Calculated results with some random noise added

1. sinoite (disilicon dinitride oxide), H–B defect pair (H_i–B_Si): approximate hybrid DFT (HSE06) binding energy (positive if they attract) (B_Si(-1) + H_i(+1) → B_Si–H_i(0)) 1.67 eV
2. bixbyite indium(III) oxide, F–Ge defect pair (F_i–Ge_In): approximate hybrid DFT (HSE06) (remark: Ge_In–F_i can rearrange into a lower defect; F_i can rearrange into a lower defect) binding energy (positive if they attract) (Ge_In(+1) + F_i(0) → Ge_In–F_i(+1)) 0.26 eV
3. beta-Si3N4 (space group P63/m), P on Si's site next to interstitial H: approximate hybrid DFT (HSE06) binding energy (positive if they attract) (P_Si(-1) + H_i(-1) → P_Si–H_i(-2)) 1.05 eV
4. gallium(III) arsenide, In–Cu defect pair (InGa–CuGa): approximate hybrid DFT (HSE06) binding energy (positive if they attract) (Cu_Ga(-2) + In_Ga(0) → Cu_Ga–In_Ga(-2)) -0.28 eV
5. 3C-silicon carbide (space group No. 216), vacancy–Al defect pair (VC–AlSi): approximate hybrid DFT (HSE06) binding energy (positive if they attract) (Fermi level at the conduction band's bottom) 0.9 eV
6. romarchite (stannous oxide), vacancy–Y defect pair (VO–YSn): approximate hybrid DFT (HSE06) (remark: Y_Sn–v_O(+3) has rearranged away from the named sites) binding energy (positive if they attract) (Y_Sn(+1) + v_O(+2) → Y_Sn–v_O(+3)) -0.14 eV
7. germanium, P–Al defect pair (PGe–AlGe): approximate hybrid DFT (HSE06) binding energy (positive if they attract) (Fermi level at the conduction band's bottom) 0.77 eV
8. alpha-quartz silicon dioxide, F–Al defect pair (F_i–Al_Si): approximate hybrid DFT (HSE06) (remark: Al_Si–F_i(0) can rearrange into a lower defect; Al_Si–F_i can rearrange into a lower defect; F_i can rearrange into a lower defect) binding energy (positive if they attract) (Al_Si(0) + F_i(0) → Al_Si–F_i(0)) 1.71 eV
9. gallium(III) nitride, C–C defect pair (CN–CN): approximate hybrid DFT (HSE06) binding energy (positive if they attract) (C_N(-1) + C_N(-1) → C_N–C_N(-2)) 0.18 eV
10. ordered Hf0.5Zr0.5O2 (space group No. 7), N–Al defect pair (NO–AlHf), ordered mixed crystal: approximate hybrid DFT (HSE06) binding energy (positive if they attract) (Al_Hf(-1) + N_O(+2) → Al_Hf–N_O(+1)) 1.64 eV
11. hexagonal lanthana, O–H defect pair (O_i–H_i): approximate hybrid DFT (HSE06) binding energy (positive if they attract) (H_i(+1) + O_i(-2) → H_i–O_i(-1)) 0.81 eV
12. zinc-blende Si0.5Ge0.5 (space group No. 216), H–As defect pair (H_i–As_Si), ordered mixed crystal: approximate hybrid DFT (HSE06) (remark: As_Si–H_i(0) can rearrange into a lower defect; As_Si–H_i can rearrange into a lower defect) binding energy (positive if they attract) (Fermi level at mid-gap) 0.49 eV
13. rutile titania (space group No. 136), F–Al defect pair (FO–AlTi): approximate hybrid DFT (HSE06) (remark: sensitive to the host's soft mode) binding energy (positive if they attract) (Al_Ti(-1) + F_O(0) → Al_Ti–F_O(-1)) 0 eV
14. magnesia, N–Li defect pair (NO–LiMg): approximate hybrid DFT (HSE06) binding energy (positive if they attract) (between neutral defects) 1.83 eV
15. m-zirconium dioxide, Y–Cl defect pair (YZr–ClO): approximate hybrid DFT (HSE06) binding energy (positive if they attract) (Fermi level at the conduction band's bottom) -0.03 eV
16. gallium(III) phosphide, H–N defect pair (H_i–N_P): approximate hybrid DFT (HSE06) binding energy (positive if they attract) (N_P(0) + H_i(+1) → N_P–H_i(+1)) 0.68 eV
17. diamond cubic Si (space group Fd-3m), Al on Si's site next to interstitial Cu: approximate hybrid DFT (HSE06) binding energy (positive if they attract) (between neutral defects) 1.81 eV
18. monoclinic gallium(III) oxide, N–In defect pair (NO–InGa): approximate hybrid DFT (HSE06) binding energy (positive if they attract) (Fermi level at mid-gap) 0.01 eV
19. aluminum nitride, Mg–Li defect pair (MgAl–LiAl): approximate hybrid DFT (HSE06) binding energy (positive if they attract) (Li_Al(0) + Mg_Al(-1) → Li_Al–Mg_Al(-1)) 0.28 eV
20. InGaZnO4 (space group P2/m), Zn on Ga's site next to a vacancy of In, an ordered alloy: approximate hybrid DFT (HSE06) (remark: the host may rearrange around Zn_Ga–v_In(-1); Zn_Ga–v_In can rearrange into a lower defect; the host may rearrange around v_In(0)) binding energy (positive if they attract) (Zn_Ga(-1) + v_In(0) → Zn_Ga–v_In(-1)) 0.41 eV
21. tetragonal SrTiO3 (space group I4/mcm), Na on Sr's site next to Na on Sr's site: approximate hybrid DFT (HSE06) (remark: sensitive to the host's soft mode; the perfect host can distort, which the reference lacks; the host may rearrange around Na_Sr–Na_Sr(0)) binding energy (positive if they attract) (Na_Sr(-1) + Na_Sr(-1) + 2 h⁺ → Na_Sr–Na_Sr(0)) 1.04 eV
22. cubic Sc2O3 (space group Ia-3), Al on Sc's site next to F on O's site: approximate hybrid DFT (HSE06) binding energy (positive if they attract) (Al_Sc(0) + F_O(-1) → Al_Sc–F_O(-1)) -0.1 eV
23. 2H-molybdenum disulphide, Nb–Cl defect pair (NbMo–ClS): approximate hybrid DFT (HSE06) binding energy (positive if they attract) (Fermi level at the conduction band's bottom) 0.35 eV
24. h-boron nitride, Mg–Mg defect pair (MgB–MgB): approximate hybrid DFT (HSE06) (remark: Mg_B–Mg_B can rearrange into a lower defect) binding energy (positive if they attract) (between neutral defects) 2.88 eV
25. zinc telluride, H–Cl defect pair (H_i–Cl_Te): approximate hybrid DFT (HSE06) binding energy (positive if they attract) (Cl_Te(+1) + H_i(-1) → Cl_Te–H_i(0)) 1.53 eV
26. m-hafnia, F–La defect pair (F_i–La_Hf): approximate hybrid DFT (HSE06) (remark: F_i can rearrange into a lower defect) binding energy (positive if they attract) (Fermi level at the conduction band's bottom) 0.86 eV
27. indium(III) phosphide, H–Zn defect pair (H_i–Zn_In): approximate hybrid DFT (HSE06) binding energy (positive if they attract) (Zn_In(-1) + H_i(+1) → Zn_In–H_i(0)) 0.73 eV
28. alpha-aluminum oxide (space group No. 167), Y–Mg defect pair (YAl–MgAl): approximate hybrid DFT (HSE06) binding energy (positive if they attract) (Mg_Al(+1) + Y_Al(+1) → Mg_Al–Y_Al(+2)) 0.35 eV
29. gallium antimonide, Si–Si defect pair (SiSb–SiSb): approximate hybrid DFT (HSE06) binding energy (positive if they attract) (Fermi level at the conduction band's bottom) -0.48 eV
30. rutile germania, N–As defect pair (NO–AsGe): approximate hybrid DFT (HSE06) (remark: As_Ge–N_O(+6) may not be converged; the host may rearrange around As_Ge–N_O(+6); N_O(+5) can rearrange into a lower defect; N_O(+5) may not be converged; the host may rearrange around N_O(+5)) binding energy (positive if they attract) (Fermi level at the valence band's top) -0.91 eV
31. diamond (carbon), Sn–As defect pair (SnC–AsC): approximate hybrid DFT (HSE06) (remark: As_C–Sn_C(0) may not be converged) binding energy (positive if they attract) (As_C(0) + Sn_C(0) → As_C–Sn_C(0)) -2.2 eV
32. rutile SnO2 (space group P42/mnm), Al on Sn's site next to a vacancy of O: approximate hybrid DFT (HSE06) binding energy (positive if they attract) (Al_Sn(0) + v_O(+2) → Al_Sn–v_O(+2)) 0.59 eV